Rough figures, taken from calculations and perturbed at random

- wurtzite BeO, diffusion of interstitial F, charge state +1: approximate r2SCAN meta-GGA (remark: At the highest saddle the closed shell isn't the lowest electronic state) three-dimensional migration energy 2.44 eV
- rutile SnO<sub>2</sub> in P4<sub>2</sub>/mnm, Nb<sub>Sn</sub>–N<sub>O</sub>: approximate HSE06 hybrid DFT binding energy ((N<sub>O</sub>–Nb<sub>Sn</sub>) (q = 0) from N<sub>O</sub> (q = -1) + Nb<sub>Sn</sub> (q = +1), positive means attraction) 1.1 eV
- α-SnO, H<sub>i</sub>–N<sub>O</sub>: approximate HSE06 hybrid DFT binding energy (Fermi energy at the conduction band edge, positive means attraction) 0.39 eV
- ZrHfO<sub>4</sub> in Pc, La<sub>Zr</sub>–F<sub>O</sub>, ordered arrangement of the alloy atoms: approximate HSE06 hybrid DFT binding energy (neutral defects, positive means attraction) 4.82 eV
- α-Al<sub>2</sub>O<sub>3</sub> in R-3c, N<sub>O</sub>–Hf<sub>Al</sub>: approximate HSE06 hybrid DFT (remark: Hf_Al–N_O(+4) may not be converged) binding energy ((Hf<sub>Al</sub>–N<sub>O</sub>) (q = +4) from Hf<sub>Al</sub> (q = +1) + N<sub>O</sub> (q = +3), positive means attraction) -1.06 eV
- alpha-quartz SiO2 in P3221, C on Si's site next to interstitial Na: approximate HSE06 hybrid DFT (remark: C_Si–Na_i can rearrange into a lower defect) (0/1+) level's depth below the conduction band minimum 1.92 eV
- diamond cubic Si in Fd-3m, P<sub>Si</sub>–Au<sub>Si</sub>: approximate HSE06 hybrid DFT binding energy (neutral defects, positive means attraction) 1.86 eV
- W in Im-3m, Pt migration by the vacancy mechanism, bcc, on W's site, paired with a vacancy of W: approximate r2SCAN meta-GGA three-dimensional migration energy 1.76 eV
- monoclinic ZrO<sub>2</sub> in P2<sub>1</sub>/c, Si<sub>Zr</sub>–Hf<sub>Zr</sub>: approximate HSE06 hybrid DFT binding energy (Fermi energy at mid-gap, positive means attraction) -0.09 eV
- β-Si<sub>3</sub>N<sub>4</sub>, H<sub>i</sub>–Ti<sub>Si</sub>: approximate HSE06 hybrid DFT (2-/1-) level relative to the valence band maximum 4.24 eV
- monoclinic HfO<sub>2</sub>, V<sub>O</sub>–Sc<sub>Hf</sub>: approximate HSE06 hybrid DFT (remark: at or just beyond a band edge in HSE06) (3-/2-) level relative to the valence band maximum 5.59 eV
- wurtzite AlN in P6<sub>3</sub>mc, V<sub>N</sub>–Ga<sub>Al</sub>: approximate HSE06 hybrid DFT (2+/3+) level relative to the valence band maximum 0.47 eV
- rhombohedral AlLaO<sub>3</sub>, N<sub>O</sub>–F<sub>O</sub>: approximate HSE06 hybrid DFT binding energy ((F<sub>O</sub>–N<sub>O</sub>) (q = +4) from F<sub>O</sub> (q = +1) + N<sub>O</sub> (q = +3), positive means attraction) -0.17 eV
- 4H-SiC, diffusion of interstitial Al, charge state +3: approximate HSE06 hybrid DFT migration energy for two-dimensional diffusion in the (0 0 1) plane 2.36 eV
- molybdenite (MoS<sub>2</sub>) in P6<sub>3</sub>/mmc, H<sub>i</sub>–Cl<sub>S</sub>: approximate HSE06 hybrid DFT (1-/0) level relative to the valence band maximum 0.94 eV
- TiO2 in P42/mnm, Cl migration by the vacancy mechanism, rutile, on O's site, paired with a vacancy of O, charge +3: approximate r2SCAN meta-GGA three-dimensional migration energy 1.66 eV
- zircon-type ZrSiO<sub>4</sub>, diffusion of interstitial Cl, charge state -1: approximate HSE06 hybrid DFT (remark: In r2SCAN a form with the displaced host atom further from the guest, or the host further rearranged, lies up to 0.5 eV below the lowest compact form) migration energy along [0 0 1] 0.14 eV
- bulk 2H-WS<sub>2</sub>, diffusion of interstitial Sb, charge state 0, unpaired electrons: 1: approximate r2SCAN meta-GGA (remark: r2SCAN's barrier changed by -0.34 eV from the smaller supercell to the larger, so it may not be converged in the cell's size) migration energy for two-dimensional diffusion in the (0 0 1) plane 0.86 eV
- β-Ga2O3 in C2/m, Fe on Ga's site next to Li on Ga's site: approximate HSE06 hybrid DFT binding energy ((Fe<sub>Ga</sub>–Li<sub>Ga</sub>) (q = -2) from Fe<sub>Ga</sub> (q = 0) + Li<sub>Ga</sub> (q = -2), positive means attraction) 0.78 eV
- ZB GaAs, H<sub>i</sub>–H<sub>i</sub>: approximate HSE06 hybrid DFT binding energy (neutral defects, positive means attraction) 2.9 eV
- quartz-type GeO<sub>2</sub>, V<sub>O</sub>–Al<sub>Ge</sub>: approximate HSE06 hybrid DFT (0/1+) level relative to the valence band maximum 3.58 eV
- bixbyite In<sub>2</sub>O<sub>3</sub> in Ia-3, Zn<sub>In</sub>–Mo<sub>In</sub>: approximate HSE06 hybrid DFT binding energy ((Mo<sub>In</sub>–Zn<sub>In</sub>) (q = +1) from Mo<sub>In</sub> (q = +2) + Zn<sub>In</sub> (q = -1), positive means attraction) 0.48 eV
- rhombohedral YOF, diffusion of interstitial vanadium, charge state +2, unpaired electrons: 3: approximate r2SCAN meta-GGA (remark: r2SCAN's barrier changed by +0.32 eV from the smaller supercell to the larger, so it may not be converged in the cell's size; In r2SCAN the search met a form with two or more host atoms on other elements' sites, 3.3 eV under the path's top) three-dimensional migration energy 4.03 eV
- hexagonal La<sub>2</sub>O<sub>3</sub>, diffusion of interstitial Br, charge state -1: approximate HSE06 hybrid DFT migration energy for two-dimensional diffusion in the (0 0 1) plane 0.79 eV